formula  space group  method  bulk modulus B [GPa]
K3Ca11Al3Sb12  I-42m, tetragonal  ML-r²SCAN+rVV10  35